{"formula": "K₂S(111) [Fm3̄m]/Tl(101̄1) [P6₃/mmc] interface, lattice match 4", "xc": "ML-r²SCAN+rVV10", "remark": "this method failed a lab check", "work per unit area to separate the interface into two free surfaces [J/m²]": 0.39}
{"formula": "PbSe(100) [Fm3̄m]/Bi₂O₃(100) [C2/m] interface, lattice match 2", "xc": "ML-r²SCAN+rVV10", "remark": "this method failed a lab check", "work per unit area to separate the interface into two free surfaces [J/m²]": 0.42}
{"formula": "Ta₂C(011̄1) [P3̄m1]/TiC(100) [Fm3̄m] interface", "xc": "ML-r²SCAN+rVV10", "remark": "this method failed a lab check", "work per unit area to separate the interface into two free surfaces [J/m²]": 3.79}
{"formula": "Cmc21 Ge2ON2(110) on F-43m GaSb(111)A", "xc": "ML-r²SCAN+rVV10", "remark": "this method failed a lab check", "work per unit area to separate the interface into two free surfaces [J/m²]": 1.40}
{"formula": "Ba₂ZnSb₂(011) [Ibam]/Ge(100) [Fd3̄m] interface, lattice match 2", "xc": "ML-r²SCAN+rVV10", "remark": "this method failed a lab check", "work per unit area to separate the interface into two free surfaces [J/m²]": 1.12}
{"formula": "Immm Nb3B4(001) on Pnma SrBr2(101)", "xc": "ML-r²SCAN+rVV10", "remark": "this method failed a lab check", "work per unit area to separate the interface into two free surfaces [J/m²]": 0.84}
{"formula": "Pd₂Si(101̄0) [P6̄2m]/SiGe(110) [F4̄3m] interface", "xc": "ML-r²SCAN+rVV10", "remark": "this method failed a lab check", "work per unit area to separate the interface into two free surfaces [J/m²]": 2.46}
{"formula": "P6/mmm LaCu2(10-10) on Pbam Bi2Al4O9(010)", "xc": "ML-r²SCAN+rVV10", "remark": "this method failed a lab check", "work per unit area to separate the interface into two free surfaces [J/m²]": 2.71}
{"formula": "Si(100) [Fd3̄m]/TbAs(100) [Fm3̄m] interface, lattice match 2", "xc": "ML-r²SCAN+rVV10", "remark": "this method failed a lab check", "work per unit area to separate the interface into two free surfaces [J/m²]": 1.35}
{"formula": "P3121 IrGe4(0001) on 4H SiC(11-20)", "xc": "ML-r²SCAN+rVV10", "remark": "this method failed a lab check", "work per unit area to separate the interface into two free surfaces [J/m²]": 2.54}
{"formula": "InGaO₃(0001) [P6₃/mmc]/Rb₂HgO₂(001) [I4/mmm] interface", "xc": "ML-r²SCAN+rVV10", "remark": "this method failed a lab check", "work per unit area to separate the interface into two free surfaces [J/m²]": 0.30}
{"formula": "Ge(100) [Fd3̄m]/CdP₂(100) [Pna2₁] interface, lattice match 2", "xc": "ML-r²SCAN+rVV10", "remark": "this method failed a lab check", "work per unit area to separate the interface into two free surfaces [J/m²]": 1.04}
{"formula": "Mo(110) [Im3̄m]/Te₂O₅(001) [P2₁] interface", "xc": "ML-r²SCAN+rVV10", "remark": "this method failed a lab check", "work per unit area to separate the interface into two free surfaces [J/m²]": 3.06}
{"formula": "Pm-3m NdZn(111) on Pnma YAlO3(001)", "xc": "ML-r²SCAN+rVV10", "remark": "this method failed a lab check", "work per unit area to separate the interface into two free surfaces [J/m²]": 1.77}
{"formula": "NaAlF₄(010) [Cmcm]/KAgO(110) [I4/mmm] interface", "xc": "ML-r²SCAN+rVV10", "remark": "this method failed a lab check", "work per unit area to separate the interface into two free surfaces [J/m²]": 0.38}
{"formula": "LaSF(001) [P4/nmm]/Sr₂SnS₄(100) [Ama2] interface, lattice match 2", "xc": "ML-r²SCAN+rVV10", "remark": "this method failed a lab check", "work per unit area to separate the interface into two free surfaces [J/m²]": 0.48}
{"formula": "I4/mmm TiH2(101) on Fd-3m Si(111), fit 2", "xc": "ML-r²SCAN+rVV10", "remark": "this method failed a lab check", "work per unit area to separate the interface into two free surfaces [J/m²]": 2.21}
{"formula": "HoS(100) [Fm3̄m]/WC(101̄1) [P6̄m2] interface", "xc": "ML-r²SCAN+rVV10", "remark": "this method failed a lab check", "work per unit area to separate the interface into two free surfaces [J/m²]": 2.46}
{"formula": "Zr₃O(101̄1) [R3̄c]/Sm₂O₂S(011̄1) [P3̄m1] interface", "xc": "ML-r²SCAN+rVV10", "remark": "this method failed a lab check", "work per unit area to separate the interface into two free surfaces [J/m²]": 1.65}
{"formula": "Na₂PtO₂(001) [Immm]/NiSi₂(110) [Fm3̄m] interface", "xc": "ML-r²SCAN+rVV10", "remark": "this method failed a lab check", "work per unit area to separate the interface into two free surfaces [J/m²]": 0.63}
{"formula": "R-3m KYS2(10-14) on F-43m CuBr(110)", "xc": "ML-r²SCAN+rVV10", "remark": "this method failed a lab check", "work per unit area to separate the interface into two free surfaces [J/m²]": 0.56}
{"formula": "Cmcm TaB(111) on I-42d CuGaS2(101)", "xc": "ML-r²SCAN+rVV10", "remark": "this method failed a lab check", "work per unit area to separate the interface into two free surfaces [J/m²]": 1.98}
{"formula": "F-43m BN(100) on Cmce BaSiN2(010)", "xc": "ML-r²SCAN+rVV10", "remark": "this method failed a lab check", "work per unit area to separate the interface into two free surfaces [J/m²]": 0.79}
{"formula": "Pd₅B₂(100) [C2/c]/NaBr(100) [Fm3̄m] interface", "xc": "ML-r²SCAN+rVV10", "remark": "this method failed a lab check", "work per unit area to separate the interface into two free surfaces [J/m²]": 0.68}
{"formula": "P63/mmc V2AlC(0001) on Cmcm SrSn(010)", "xc": "ML-r²SCAN+rVV10", "remark": "this method failed a lab check", "work per unit area to separate the interface into two free surfaces [J/m²]": 1.79}
{"formula": "Pm-3m KMgF3(110) on Pmn21 Cu2ZnSiS4(010)", "xc": "ML-r²SCAN+rVV10", "remark": "this method failed a lab check", "work per unit area to separate the interface into two free surfaces [J/m²]": 0.47}
{"formula": "BaTe(100) [Fm3̄m]/NdN(100) [Fm3̄m] interface", "xc": "ML-r²SCAN+rVV10", "remark": "this method failed a lab check", "work per unit area to separate the interface into two free surfaces [J/m²]": 0.49}
{"formula": "PtSe₂(0001) [P3̄m1]/Sr₂Nb₂O₇(010) [Cmc2₁] interface", "xc": "ML-r²SCAN+rVV10", "remark": "this method failed a lab check", "work per unit area to separate the interface into two free surfaces [J/m²]": 0.35}
{"formula": "Lu(0001) [P6₃/mmc]/CaS(100) [Fm3̄m] interface", "xc": "ML-r²SCAN+rVV10", "remark": "this method failed a lab check", "work per unit area to separate the interface into two free surfaces [J/m²]": 1.02}
{"formula": "TiAl(110) [P4/mmm]/MgTe(101̄0) [P6₃mc] interface", "xc": "ML-r²SCAN+rVV10", "remark": "this method failed a lab check", "work per unit area to separate the interface into two free surfaces [J/m²]": 0.99}
{"formula": "TlCl(110) [Pm3̄m]/Cu₂ZnSnSe₄(100) [I4̄] interface", "xc": "ML-r²SCAN+rVV10", "remark": "this method failed a lab check", "work per unit area to separate the interface into two free surfaces [J/m²]": 0.31}
{"formula": "V(100) [Im3̄m]/KF(100) [Fm3̄m] interface", "xc": "ML-r²SCAN+rVV10", "remark": "this method failed a lab check", "work per unit area to separate the interface into two free surfaces [J/m²]": 0.48}